tetragonal La4Ti14Be3Pb6O43 (space group P-421m, No. 113) by ML-DFT (r2SCAN) => low-frequency dielectric constant 55.0
InxAl1−xSb (x = 0.1875)/In0.125Al0.6875Ga0.1875As0.625Sb0.375 heterojunction on a (110) InAs substrate by ML-HSE06 with spin–orbit coupling (remark: this method failed a lab check) => CBO (In0.125Al0.6875Ga0.1875As0.625Sb0.375 − In0.1875Al0.8125Sb) -0.38 eV
Bi2Te2Se (space group Imm2) by ML-r2SCAN+rVV10 => isotopically pure average lattice thermal conductivity at 300 K (r2SCAN, BTE) 1.40 W/mK
melt-quenched amorphous Ge24Se32Te44 by ML-hybrid DFT (HSE06) (remark: a learned potential made the glass) => predicted band gap (tail states excluded) 1.61 eV
BaP8S8O15 (space group Pca21), O vacancy by ML-DD-RSH-CAM (remark: further charges may be stable) => (+1/0) level relative to the valence band maximum 1.64 eV
Na2BaO4 (space group I41/amd) by ML-DFT (r2SCAN) => isotopically pure average lattice thermal conductivity at 300 K (r2SCAN, BTE) 2.40 W/mK
I-43m Li3NbO4(110) on P63/mmc BaNiO3(10-10) by ML-r2SCAN+rVV10 (remark: this method failed a lab check) => work per unit area to separate the interface into two free surfaces 0.85 J/m2
trigonal SrIn2Ge2 (space group P-3m1, No. 164), neutral Ge-site vacancy, germanium chemical potential at its upper limit by ML-DFT (r2SCAN) => defect formation energy 1.46 eV
cubic ZnIn2O4 (zinc indate) (space group Fd-3m, No. 227), Pd atom occupying an In lattice site by ML-DD-RSH-CAM (remark: further charges may be stable) => (+1/0) level relative to the valence band maximum 2.68 eV
ZnSe(001)/V3Si interface by ML-DFT (r2SCAN) => energy per unit interface area 0.94 J/m2
amorphous Al38Y36Zr26 oxide by ML-r2SCAN+rVV10 (remark: a learned potential made the glass) => E_form -3.59 eV per atom
tetragonal Cs2GeO3 (caesium metagermanate) (space group I41/acd, No. 142) by ML-hybrid DFT (HSE06) => predicted electronic band gap 4.92 eV
Zr2TaC2 (space group C2/c), (11-1) surface by ML-DFT (r2SCAN) => E_vac − EF 3.30 eV
orthorhombic SrAlSn3 (space group Cmcm, No. 63) by ML-DFT (r2SCAN) => Drude plasma energy ħΩ_p 5.26 eV
melt-quenched amorphous Si0.56Ti0.44OxNy (N/(N+O) = 0.39) by an ML model of a learned potential => mass density 3.33 g/cm^3
monoclinic GeRh2W4O16 (space group C2, No. 5) by ML-r2SCAN+U => valence-band hole effective mass 3.3 m_e